Surrogate-model predictions

Q: What does ML-r²SCAN+rVV10 give for Fm3̄m VN(100)/P6/mmm ThNi₂(101̄1)?
A: The W_sep is 2.27 J/m2.